Estimated by a model fitted to DFT

TiTe$_2$ (0001) [P$\bar{3}$m1]/In (101) [I4/mmm] interface | surrogate r2SCAN+rVV10 | interfacial work of separation 0.56 J m-2